Formula; Symmetry; Method; Remark; Result
La2AsP; P4/mmm; ML-DFT-r2SCAN; -; Pugh's ductility index (B/G) 1.56
SrTaCu2As3; P-4m2; ML-DFT-r2SCAN; -; volume magnetization μ0M 0.018 T
amorphous Zn22.7Ga10.9Al5.7Zr4.4O56.3; -; ML-r²SCAN+rVV10; a learned potential made the glass; mean bond length 1.953 Å
HgSb2O6; P3112; ML-r²SCAN + SOC; -; spin splitting of the valence band 5.26 meV
Bi2MgCoO6; R3; ML-r²SCAN+U; -; hole DOS mass mdh 7.2 mₑ
amorphous Si33.8Al2.2O50.6N13.5; -; ML-r²SCAN with HSE06's shift; "a learned potential made the glass; this method failed a lab check"; n at 633 nm 1.592
Mn2NbSc; Fm-3m; ML-DFT-r2SCAN; -; Poisson's ratio 0.270
MgPd3; Pm-3m; ML-DFT-r2SCAN; -; widest phononic band gap 18 1/cm